Machine-learning estimates, not calculations

[ML-HSE06] SiO2 (P3221), As migration by the vacancy mechanism, α-quartz, on O's site, paired with a vacancy of O, charge -1: migration barrier = 4.92 eV
[surrogate r2SCAN] zinc-blende CdTe (F4̄3m), interstitial Ge diffusion, q=+1: migration barrier = 0.53 eV
[ML-r2SCAN] SnO2 (P42/mnm), W migration by the interstitial mechanism, rutile, charge +4: migration barrier = 1.49 eV
[surrogate r2SCAN] GaSb (F-43m), Nb migration by the interstitial mechanism, zinc-blende, charge 0: migration barrier = 1.34 eV